Machine-learning estimates, not calculations

| Formula | Space group | System | Theory | Remark | Result |
|---|---|---|---|---|---|
| InGaZnO4 | P2/m | complex of substitutional As on the O site and one Al atom in place of a host Ga atom at nearest-neighbour separation, an ordered alloy | estimated HSE06 | - | binding energy (positive if they attract) (Al_Ga(0) + As_O(+5) → Al_Ga–As_O(+5)) 0.22 eV |
| HfZrO4 | Pc | S on O's site next to interstitial Cu, an ordered alloy | estimated HSE06 | shallow levels aren't counted | ε(+1/-1) − E_V 4.73 eV |
| beta-Ga2O3 | C2/m | Mo on Ga's site next to a vacancy of Ga | ML-HSE06 | shallow levels aren't counted | thermodynamic charge transition level (-1/-2) from the valence band 2.91 eV |
| SiC | - | -2 state of Si-site Nb with an adjacent Si vacancy, 4H | ML-predicted r2SCAN | - | migration energy 3.5 eV |
| monoclinic HfO2 | P21/c | first-neighbour pair formed by one Lu atom in place of a host Hf atom and one N atom in place of a host O atom | estimated HSE06 | - | reaction energy gain for Lu_Hf(0) + N_O(+5) → Lu_Hf–N_O(+5) 1.25 eV |
| zinc-blende ZnSe | F-43m | Re on Zn's site next to interstitial H | ML-predicted HSE06 | - | reaction energy gain for Re_Zn(+1) + H_i(+1) → Re_Zn–H_i(+2) -0.1 eV |
| diamond cubic Si | Fd-3m | complex of an extra, interstitial beryllium atom and an extra, interstitial silicon atom | ML-HSE06 | - | energy lowering upon pairing, Be_i(0) + Si_i(+2) → Be_i–Si_i(+2) 1.7 eV |
| alpha-Al2O3 | R-3c | nearest-neighbor pair of Mg at an Al site and Ba substituting for Al | ML-estimated HSE06 | shallow levels aren't counted | (+1/0) level measured from the valence band maximum 0.88 eV |